Ge2OF2 (C2/m) by ML-r2SCAN and r2SCAN+rVV10 => ε<sub>s</sub> 12.6
CaGa<sub>2</sub>As<sub>2</sub>O<sub>7</sub> (No. 155) by ML-r²SCAN => effective mass of holes 4.8 mₑ
Be<sub>2</sub>V(PO<sub>4</sub>)<sub>2</sub> (No. 165), neutral vacant P site (Va<sub>P</sub>), under phosphorus-rich conditions by ML-r2SCAN+U => defect formation energy 5.83 eV
yttrium(III) selenide (No. 70), Y-site Zr (ZrY) by an ML model of the study of a defect (r2SCAN, against HSE06's band edges) (remark: further charges may be stable) => ΔE<sub>f</sub> of the defect at midgap under optimal growth conditions for its formation -0.40 eV
a-SiO<sub>2</sub>/(W,Rb)O<sub>x</sub>/a-HfO<sub>2</sub> (W:Rb = 75:25 in the interlayer) by ML-r²SCAN (remark: a learned potential made the glass; this method failed a lab check; the HfO2 is largely crystalline) => gate threshold voltage shift -0.877 V
Sr2Ca4Gd6O15 (Pbam) by ML-PBE0 => estimated energy gap 5.50 eV
YIr<sub>2</sub>/Ge(111) Schottky junction by ML-r2SCAN with HSE06 band edges (remark: this method failed a lab check) => Schottky barrier height for electrons 0.47 eV
Ag<sub>2</sub>ScAlO<sub>4</sub> (No. 164) by ML-HSE06 => estimated energy gap 2.89 eV
In<sub>0.0625</sub>Al<sub>0.8125</sub>Ga<sub>0.125</sub>As/Si<sub>0.375</sub>Ge<sub>0.5625</sub>Sn<sub>0.0625</sub> heterojunction, (001) orientation, at the in-plane lattice constant of Si<sub>0.6875</sub>Ge<sub>0.3125</sub> by ML-HSE06+SOC (remark: this method failed a lab check) => CBO (Si<sub>0.375</sub>Ge<sub>0.5625</sub>Sn<sub>0.0625</sub> relative to In<sub>0.0625</sub>Al<sub>0.8125</sub>Ga<sub>0.125</sub>As) -0.02 eV
Sr<sub>4</sub>TiMnGa<sub>8</sub>Ni<sub>6</sub> (No. 115) by ML-r²SCAN => elastic shear modulus 36.4 GPa
Ta(110)/berlinite-type AlPO<sub>4</sub>(10−12) stack by ML-r2SCAN+rVV10 with HSE06 band edges => Schottky barrier height for electrons 2.82 eV
Tl<sub>2</sub>SiTe<sub>3</sub> (No. 12) by ML-HSE06 => estimated energy gap 1.04 eV